# Neural-network predictions

Compound; Space group; Theory; Predicted energy gap [eV]
Li2CaLuMgAlN4; P21/c; ML-r2SCANh; 3.4
Ba2CrO4; P-4; ML-r2SCAN+U+rVV10; 1.6
Y3Mg3AuSi2; Pm-3; ML-DFT (r2SCAN); 0.0
RbAgIrF6; C2/m; ML-DFT (r2SCAN); 0.4
Ba4PdCu3; Pmm2; ML-DFT (r2SCAN); 0.0
GdBr3·6H2O; P2/c; ML-r2SCAN+rVV10; 4.4
LiMn2GaSe4; I-42m; ML-DFT (r2SCAN); 2.1
LiBa3CeMgCd4As7; R3m; ML-DFT (r2SCAN); 0.5